Surrogate-model predictions

ML-estimated r2SCAN+rVV10 run on Ba2PCl(10-14) (R-3m) on top of Ca2Si(100) (Pnma) finished: work of separation W_sep = 1 J/m2
ML-estimated r2SCAN+rVV10 run on Fm-3m Pt(110) on Fm-3m GeTe(110) (remark: this method failed a lab check: work of separation) finished: work of separation W_sep = 3 J/m2
ML-estimated r2SCAN+rVV10 run on P41212 SiO2(001) on Pnma SrCaSn(100) finished: work of separation W_sep = 2.5 J/m2
ML-estimated r2SCAN+rVV10 run on Au(100) (Fm-3m) on top of FeAs2(010) (Pnnm) (remark: this method failed a lab check: work of separation) finished: work of separation W_sep = 1.8 J/m2
ML-estimated r2SCAN+rVV10 run on Ta4N5(001) (I4/m) on top of TbZn(100) (Pm-3m) finished: work of separation W_sep = 3.3 J/m2
ML-estimated r2SCAN+rVV10 run on rock salt-structured TaC(001) covered by Pb(001) (remark: this method has passed no lab check, and failed one on pairs that react) finished: work of separation W_sep = 1 J/m2
ML-estimated r2SCAN+rVV10 run on Mo3Si(100) (Pm-3n) on top of BaNiO3(11-20) (P63/mmc) (remark: this method failed a lab check: work of separation) finished: work of separation W_sep = 3.5 J/m2
ML-estimated r2SCAN+rVV10 run on Ta2Se(001) (P4/nmm) on top of InSb(100) (F-43m) (remark: this method failed a lab check: work of separation) finished: work of separation W_sep = 0.4 J/m2